Predictions of a model fitted to DFT for possibly hypothetical materials

Gd9Zr6Se5N10 (space group C2)
functional: ML-r2SCAN
estimated band gap E_g: 0.00 eV

KTiNbO5 (space group Pnma, #62)
functional: ML-r2SCAN+rVV10
estimated band gap E_g: 3.38 eV